ML-DFT (r2SCAN) predicts that V4SnC3 (P4/mmm) has an imaginary part of the interband dielectric function at 0.75 eV of 46.1. ML-DFT (r2SCAN) predicts that the zinc germanide Zn₅Ge₃ (I4/mcm) has a shear wave velocity of 1.77 km/s. ML-DFT (r2SCAN) predicts that the nickel copper germanide Ni₄Cu₃Ge (I4/mmm) has a visible transmittance T_vis at a film thickness of 10 nm of 28.0 %. ML-DFT (r2SCAN) gives In3Ag (Pm-3m) a largest gap in the phonon spectrum of 0 cm⁻¹. ML-r2SCAN+rVV10 gives cubic SnF₃(110) with a cubic HfO₂(110) overlayer, lattice match 3 an interfacial dipole of -2.01 eV. ML-DFT (r2SCAN) gives the mercury titanium tantalum nitride HgTi₃Ta₂N₆ (Pc) an E_coh of 6.35 eV atom⁻¹. ML-r2SCAN with HSE06 band edges gives F on S's site in Ca2SiS4 (Pnma) (in the growth that favours it most) (remark: further charges may be stable) an E_f(q = +1, E_F = E_VBM) of -0.82 eV.